Surrogate-model predictions for materials that may not exist (not first-principles results):

| Formula | Symmetry | Functional | Remark | Result |
|---|---|---|---|---|
| ordered Sr0.5Ca0.5ScBiO6 | P-31c | ML-r2SCAN | - | A^U 0.89 |
| Bi1 Co1 Sc1 | F-43m | ML-r2SCAN | - | light transmittance τv of a 10 nm layer 27.6 % |
| Sb(0001) deposited on AlN(10−10) | - | ML-r²SCAN+rVV10 | this method failed a lab check | θc 7 deg |
| ordered ZnTiSb1.5P0.5 | C2 | ML-r²SCAN+rVV10 | - | vibrational Helmholtz free energy at 100 K 27.7 meV/atom |